Task: estimate the ML-r2SCAN result for Nb21Co8Pd3W16 (space group Immm).
Answer: interconnect figure of merit ρλ 18.0 ×10⁻¹⁶ Ω m²

Task: estimate the ML-r2SCAN result for monoclinic In2Pt3Ni3 (space group #12).
Answer: interconnect figure of merit ρλ 13.1 ×10⁻¹⁶ Ω m²

Task: estimate the ML-r2SCAN+rVV10 result for Ca5PtSb2 (space group Pbam).
Answer: interconnect figure of merit ρλ 99 ×10⁻¹⁶ Ω m²

Task: estimate the ML-r2SCAN result for tetragonal Rh2AgF11 (space group #140).
Answer: interconnect figure of merit ρλ 103 ×10⁻¹⁶ Ω m²

Task: estimate the ML-r2SCAN result for tetragonal IrCoGaSi2 (space group #119).
Answer: interconnect figure of merit ρλ 14.2 ×10⁻¹⁶ Ω m²

Task: estimate the ML-r2SCAN result for tetragonal GaInCu2Ba (space group #129).
Answer: interconnect figure of merit ρλ 14.4 ×10⁻¹⁶ Ω m²

Task: estimate the ML-r2SCAN result for hexagonal AuZr2N (space group #191).
Answer: interconnect figure of merit ρλ 20.6 ×10⁻¹⁶ Ω m²

Q: What does ML-r2SCAN give for Ca8La8AlZn7Au8 (space group P3m1)?
A: The interconnect figure of merit ρλ is 32.0 ×10⁻¹⁶ Ω m².

Task: estimate the ML-r2SCAN result for tetragonal TiMgY2N (space group #123).
Answer: interconnect figure of merit ρλ 24.9 ×10⁻¹⁶ Ω m²

Task: estimate the ML-r2SCAN result for rhombohedral In2BaGe2As2 (space group #166).
Answer: interconnect figure of merit ρλ 521 ×10⁻¹⁶ Ω m²

Task: estimate the ML-r2SCAN result for trigonal InCo3Hf2 (space group #164).
Answer: interconnect figure of merit ρλ 29.4 ×10⁻¹⁶ Ω m²

Task: estimate the ML-r2SCAN result for orthorhombic Pd3Ni14Al7Ca16 (space group #71).
Answer: interconnect figure of merit ρλ 24.3 ×10⁻¹⁶ Ω m²

Task: estimate the ML-r2SCAN result for ScNb2Ru5C2 (space group Cmmm).
Answer: interconnect figure of merit ρλ 21.6 ×10⁻¹⁶ Ω m²

Task: estimate the ML-r2SCAN+rVV10 result for Nd3MoSb5 (space group P63/mcm).
Answer: interconnect figure of merit ρλ 32.4 ×10⁻¹⁶ Ω m²

Q: What does ML-r2SCAN give for Ca3LaSi3AgAu3 (space group I4mm)?
A: The interconnect figure of merit ρλ is 28.8 ×10⁻¹⁶ Ω m².

Task: estimate the ML-r2SCAN result for orthorhombic Au22Ag3Ga14Ti14Ba4 (space group #25).
Answer: interconnect figure of merit ρλ 37.6 ×10⁻¹⁶ Ω m²

Task: estimate the ML-r2SCAN result for Ca9AsP2Pd24 (space group Cc).
Answer: interconnect figure of merit ρλ 32.4 ×10⁻¹⁶ Ω m²

Q: What does ML-r2SCAN give for orthorhombic Ru2SnAg2La8 (space group #55)?
A: The interconnect figure of merit ρλ is 35.0 ×10⁻¹⁶ Ω m².

Task: estimate the ML-r2SCAN result for hexagonal Pd3DyB2 (space group #191).
Answer: interconnect figure of merit ρλ 10.5 ×10⁻¹⁶ Ω m²

Q: What does ML-r2SCAN give for orthorhombic BiScAg6 (space group #25)?
A: The interconnect figure of merit ρλ is 20.2 ×10⁻¹⁶ Ω m².

Task: estimate the ML-r2SCAN result for monoclinic W15O37N3 (space group #12).
Answer: interconnect figure of merit ρλ 53.0 ×10⁻¹⁶ Ω m²

Task: estimate the ML-r2SCAN result for orthorhombic W3Ni7Zn4AlTa4Nd3 (space group #38).
Answer: interconnect figure of merit ρλ 23.6 ×10⁻¹⁶ Ω m²

Q: What does ML-r2SCAN give for tetragonal ZnCu2Pt3 (space group #123)?
A: The interconnect figure of merit ρλ is 9.0 ×10⁻¹⁶ Ω m².

Q: What does ML-r2SCAN give for monoclinic Ga2In2Pd3 (space group #13)?
A: The interconnect figure of merit ρλ is 16.0 ×10⁻¹⁶ Ω m².